Estimated by a model fitted to DFT

When cubic TmAu (111) covered by bcc Nb (100) is calculated with ML-r2SCAN+rVV10, the work of separation W_sep is 2.93 J m-2.
When cubic SrHg (111) covered by fcc Au (111) is calculated with ML-r2SCAN+rVV10, the work of separation W_sep is 2 J m-2.
When Pm-3m PdCu3(100) on Fm-3m LaBi(100) is calculated with ML-r2SCAN+rVV10, the work of separation W_sep is 1.97 J m-2.
We ran ML-r2SCAN+rVV10 on I4/mcm Hf2Ge(101) on Pc Ag2ZnSiO4(010) (remark: this method failed a lab check: work of separation) and found that its work of separation W_sep is 2.62 J m-2.
When Im-3m Na(110) on Im-3m Nb(100) is calculated with ML-r2SCAN+rVV10, the work of separation W_sep is 1.14 J m-2.
We ran ML-r2SCAN+rVV10 on orthorhombic YGe (001) covered by bcc Li (110) and found that its work of separation W_sep is 1.44 J m-2.
We ran ML-r2SCAN+rVV10 on rhombohedral KPrS2 (0001) covered by orthorhombic Cu3Sn (021) (remark: this method failed a lab check: work of separation) and found that its work of separation W_sep is 0.4 J m-2.
When orthorhombic GeS (100) covered by MAX-phase V2GaC (0001) is calculated with ML-r2SCAN+rVV10 (remark: this method failed a lab check: work of separation), the work of separation W_sep is 2.95 J m-2.